ML-r²SCAN+rVV10 with HSE06 band edges gives an orthorhombic Rb₂PtS₂ (001)/orthorhombic AlGaN₂ (100) [wurtzite (11-20)] heterostructure a valence offset (film less substrate) of 2.49 eV.